ML estimates for real and hypothetical materials.

K₂Zn(CO₃)₂ (C2/m, monoclinic) / ML-DFT-r2SCAN / predicted band-gap deformation potential dE_g/d ln V -3.12 eV
CsSc₃F₁₀ (Pmma, orthorhombic) / ML-DFT-r2SCAN / predicted band-gap deformation potential dE_g/d ln V -2.32 eV
ZnSc₂MoO₆ (P1, triclinic) / ML-r2SCAN+U / predicted band-gap deformation potential dE_g/d ln V 1.03 eV
C22H28NiN4O6 (P-1) / ML-r2SCAN+rVV10 / predicted band-gap deformation potential dE_g/d ln V 1.14 eV
NaMg₂AsS₂O₃ (C2/c, monoclinic) / ML-r2SCAN+rVV10 / predicted band-gap deformation potential dE_g/d ln V -1.23 eV
K₄NaAgO₁₆ (P1̄, triclinic) / ML-DFT-r2SCAN / predicted band-gap deformation potential dE_g/d ln V 0.39 eV
Ba₂IrO₄ (I4/mmm, tetragonal) / ML-DFT-r2SCAN / predicted band-gap deformation potential dE_g/d ln V 0.70 eV
Zn₂WV₃O₈ (R3̄m, rhombohedral) / ML-r2SCAN+U / predicted band-gap deformation potential dE_g/d ln V 1.64 eV
BiNbO₄ (P2₁, monoclinic) / ML-r2SCAN+rVV10 / predicted band-gap deformation potential dE_g/d ln V 2.78 eV
Mn₆Co₂B₆NO₁₄F₁₉ (P1, triclinic) / ML-r2SCAN+U / predicted band-gap deformation potential dE_g/d ln V -0.35 eV
MoCoP₂O₇ (C2, monoclinic) / ML-r2SCAN+U / predicted band-gap deformation potential dE_g/d ln V -0.07 eV
LiErP₄O₁₂ (C2/c, monoclinic) / ML-DFT-r2SCAN (remark: 4f levels left out) / predicted band-gap deformation potential dE_g/d ln V -3.65 eV
Nd3YFe4Ge4O16 (P1) / ML-r2SCAN+U (remark: 4f levels left out) / predicted band-gap deformation potential dE_g/d ln V 2.26 eV
Ca₄GeP₄ (P4̄3n, cubic) / ML-r2SCAN+rVV10 / predicted band-gap deformation potential dE_g/d ln V 1.60 eV
BaFe₃O₄ (Pmn2₁, orthorhombic) / ML-DFT-r2SCAN / predicted band-gap deformation potential dE_g/d ln V -0.69 eV
YB₃O₆ (C2/c, monoclinic) / ML-r2SCAN+U / predicted band-gap deformation potential dE_g/d ln V -5.75 eV
Ca₅Sb₄ (Cmce, orthorhombic) / ML-DFT-r2SCAN / predicted band-gap deformation potential dE_g/d ln V 1.64 eV
RaAl₄O₇ (Pnma, orthorhombic) / ML-DFT-r2SCAN / predicted band-gap deformation potential dE_g/d ln V -4.55 eV
ZnMn₃LaO₈ (Cm, monoclinic) / ML-r2SCAN+U / predicted band-gap deformation potential dE_g/d ln V 0.35 eV
Ca4Ag4Ge2Te9 (Pbam) / ML-r2SCAN+rVV10 / predicted band-gap deformation potential dE_g/d ln V 0.94 eV
LiAl(SeO₄)₂ (C2/m, monoclinic) / ML-r2SCAN+U / predicted band-gap deformation potential dE_g/d ln V -1.29 eV
SrIn(BF4)F2 (P1) / ML-DFT-r2SCAN / predicted band-gap deformation potential dE_g/d ln V 0.92 eV
CsBrF₆ (R3̄m, rhombohedral) / ML-DFT-r2SCAN / predicted band-gap deformation potential dE_g/d ln V 0.78 eV
LiInF4 (Cmmm) / ML-DFT-r2SCAN / predicted band-gap deformation potential dE_g/d ln V -2.36 eV
Rh₂W₃O₁₂ (Cmm2, orthorhombic) / ML-DFT-r2SCAN / predicted band-gap deformation potential dE_g/d ln V 0.21 eV
BaNiPtO6 (P312) / ML-DFT-r2SCAN / predicted band-gap deformation potential dE_g/d ln V -0.59 eV
Sc₄Sb₂S₁₀BrCl (P1̄, triclinic) / ML-DFT-r2SCAN / predicted band-gap deformation potential dE_g/d ln V 0.80 eV
CaGeV2O8 (Pbam) / ML-DFT-r2SCAN / predicted band-gap deformation potential dE_g/d ln V -1.04 eV
Lu₂CrSbO₇ (Imma, orthorhombic) / ML-r2SCAN+U / predicted band-gap deformation potential dE_g/d ln V -2.66 eV
BaCdCr₂O₈ (R3̄, rhombohedral) / ML-DFT-r2SCAN / predicted band-gap deformation potential dE_g/d ln V 0.22 eV
K₃CeF₆ (R3̄m, rhombohedral) / ML-r2SCAN+U / predicted band-gap deformation potential dE_g/d ln V -0.67 eV
Ba₅Y₃Sc₂Tl₅Te₁₅ (P2₁/m, monoclinic) / ML-r2SCAN+rVV10 / predicted band-gap deformation potential dE_g/d ln V 4.19 eV